According to ML-r2SCAN+rVV10, monoclinic CsKSnSe₂S [C2/m] has a predicted bandgap energy of 2.28 eV.